Estimates for ideal, clean interfaces

Calculations on a film of PtSn(101̄0) (P6₃/mmc) on SrMnO₃(100) (Pm3̄m) with ML-predicted r2SCAN+rVV10 (remark: this method failed a lab check: work of separation) yield a work of separation of 1.79 J m⁻². With ML-predicted r2SCAN+rVV10, we obtain for F-43m GaSb(110) on Pn-3m Cu2O(110) a work of separation of 1.26 J m⁻². Calculations on a film of Ti₃B₄(001) (Immm) on RbLaO₂(0001) (R3̄m) with ML-predicted r2SCAN+rVV10 (remark: this method failed a lab check: work of separation) yield a work of separation of 0.26 J m⁻². Calculations on a film of MgAu(100) (Pm3̄m) on ZrO₂(110) (P2₁/c) with ML-predicted r2SCAN+rVV10 (remark: this method failed a lab check: work of separation) yield a work of separation of 1.42 J m⁻². Calculations on P-6m2 NbN(10-12) on P-1 In4Sn3O12(001) with ML-predicted r2SCAN+rVV10 (remark: this method failed a lab check: work of separation) yield a work of separation of 3.48 J m⁻². With ML-predicted r2SCAN+rVV10, we obtain for a film of Ti₆O(0001) (P3̄1c) on Li(111) (Im3̄m) a work of separation of 1.97 J m⁻². Calculations on a film of ZnCl₂(010) (Pna2₁) on SrSe(100) (Fm3̄m) with ML-predicted r2SCAN+rVV10 yield a work of separation of 0.79 J m⁻². With ML-predicted r2SCAN+rVV10, we obtain for Ama2 Sr2SnS4(010) on Fm-3m Na2Te(110) a work of separation of 0.61 J m⁻². Calculations on Ni(001) in contact with wurtzite-structured GaN(112̄0) with ML-predicted r2SCAN+rVV10 (remark: this method failed its lab check) yield a work of separation of 2.69 J m⁻². With ML-predicted r2SCAN+rVV10, we obtain for a film of BaNb₄O₆(001) (P4/mmm) on LiGa(110) (Fd3̄m) a work of separation of 1.29 J m⁻². Calculations on Immm Rb2PtS2(011) on R-3m NaInSe2(10-11) with ML-predicted r2SCAN+rVV10 yield a work of separation of 0.49 J m⁻². With ML-predicted r2SCAN+rVV10, we obtain for Cmcm ScGe(111) on P63/mmc PdTe(10-11) a work of separation of 1.57 J m⁻². Calculations on a film of Sr(0001) (P6₃/mmc) on Ni(111) (Fm3̄m) with ML-predicted r2SCAN+rVV10 yield a work of separation of 2.47 J m⁻². With ML-predicted r2SCAN+rVV10, we obtain for I41/amd YSi2(001) on Pnma CaTiO3(010) (remark: this method failed a lab check: work of separation) a work of separation of 1.27 J m⁻². With ML-predicted r2SCAN+rVV10, we obtain for a film of TiSi₂(021) (Cmcm) on ZrPtGe(001) (Pnma) a work of separation of 3.04 J m⁻². With ML-predicted r2SCAN+rVV10, we obtain for a film of NbN(101̄0) (P6̄m2) on SnO(001) (P4/nmm) (remark: this method failed a lab check: work of separation) a work of separation of 0.37 J m⁻². With ML-predicted r2SCAN+rVV10, we obtain for a film of Hf₂Si(211) (I4/mcm) on KSmS₂(0001) (R3̄m) (remark: this method failed a lab check: work of separation) a work of separation of 0.35 J m⁻². Calculations on a film of W(111) (Im3̄m) on SrTiO₃(110) (Pm3̄m) with ML-predicted r2SCAN+rVV10 (remark: this method failed a lab check: work of separation) yield a work of separation of 2.08 J m⁻². Calculations on a film of NbO(100) (Pm3̄m) on Ca₃PN(100) (Pm3̄m) with ML-predicted r2SCAN+rVV10 (remark: this method failed a lab check: work of separation) yield a work of separation of 1.91 J m⁻². With ML-predicted r2SCAN+rVV10, we obtain for a film of Ta₃AlC₂(0001) (P6₃/mmc) on TaAs(101) (I4₁md) a work of separation of 4.33 J m⁻². With ML-predicted r2SCAN+rVV10, we obtain for a film of Ni₃Sn₄(001) (C2/m) on In(101) (I4/mmm) a work of separation of 1.39 J m⁻². Calculations on a film of Cu(100) (Fm3̄m) on ZnV₂O₆(101̄) (C2/m) with ML-predicted r2SCAN+rVV10 (remark: this method failed a lab check: work of separation) yield a work of separation of 1.18 J m⁻². With ML-predicted r2SCAN+rVV10, we obtain for a film of PdTe(101̄0) (P6₃/mmc) on HfC(100) (Fm3̄m) a work of separation of 0.9 J m⁻². With ML-predicted r2SCAN+rVV10, we obtain for a film of TiS₃(101̄) (P2₁/m) on ZnF₂(110) (P4₂/mnm) a work of separation of 0.41 J m⁻².